Estimates, from a fitted model

Per our discussion, intermetallic Ce₅PdPb₃ has an ML-estimated longitudinal sound velocity of 3007 m/s.